Cs3CoI5 [No. 62]; ML-HSE06; estimated band gap with spin-orbit coupling 3.1 eV
ScTa4Fe5 [No. 123]; ML-r2SCAN; log moment slope with log volume 2.6
Ca14Mg7Sc2NiGe24Rh32 [No. 6]; ML-r2SCAN; elastic constant (C66) 60 GPa
Na2InMn [No. 216]; ML-r2SCAN; transverse sound speed 2.0 km/s